Learned estimates of DFT results for real and hypothetical materials:

formula; space group; method; estimated bandgap energy [eV]
Ba4La2Cd2Sn5Pd4Au12; #174; ML-DFT-r2SCAN; 0.0